Surrogate-model predictions:

| Crystal | Space group | Method | Remark | Result |
|---|---|---|---|---|
| Li3CeTe2S6 | C2/m | ML-r2SCAN | - | predicted band gap 0.28 eV |
| Cd2O10Pb3Zr | #123 | ML-r2SCAN | - | formation energy -1.50 eV/atom |
| amorphous Si72Ti18Zr10 oxide | - | ML-r²SCAN+rVV10 | a learned potential made the glass | density 2.66 g/cm³ |
| AsS4Sc12Si4Zn | #64 | ML-r2SCAN | - | plasma frequency 1.90 eV |
| melt-quenched amorphous Ta-Bi-Hf-O (cation ratio Ta:Bi:Hf = 68:17:15) | - | ML-r²SCAN with HSE06's shift | a learned potential made the glass; this method failed a lab check | predicted Tauc gap 4.44 eV |
| Co3GaGe(0001) surface | #166 | an ML model of the study of adsorption in HSE06 (starting from r²SCAN's structures) | - | adsorption energy of H by HSE06 -0.75 eV |
| melt-quenched amorphous silicon-arsenic-selenium (33 at.% Si, 17 at.% As and 50 at.% Se) | - | ML-r²SCAN+rVV10 | a learned potential made the glass | density 3.45 g/cm³ |
| K0.5Na0.5Nb0.5Sb0.5O3/Ba0.5Ca0.5Hf0.75Ti0.25O3 heterostructure on a (001) NdGaO3 substrate | - | an ML model of a dielectric-dependent hybrid with spin–orbit coupling | this method failed a lab check | electron barrier from the first layer into the second 0.01 eV |